A fitted model's guesses.

In0.25Ga0.75As/In0.25Al0.3125Ga0.4375As0.375P0.625 on GaAs(001) was studied in ML-HSE06 with spin–orbit coupling (remark: this method failed a lab check), where its conduction band offset of the second layer with respect to the first layer equals 0.5 eV. F-43m SiGe(110) covered by Fm-3m K2Se(110) was studied in ML-r2SCAN+rVV10 with HSE06 band edges, where its valence band offset of the film with respect to the substrate equals -2.3 eV. Within ML-r2SCAN on a learned potential's paths, Al vacancy hopping in Fe2AlGeSi [Pmma, No. 51] (path: the easiest) is found to have a diffusion barrier of 1.2 eV. Y16TaIr15O48 [P21] was studied in ML-r2SCAN+U, where its shear modulus G equals 65 GPa.